# Neural-network predictions for real and hypothetical materials

Compound; Symmetry; Functional; E_ads(F) from r2SCAN [eV]
Sc2Sr2O5(100) surface; No. 61; ML-r2SCAN meta-GGA; -0.49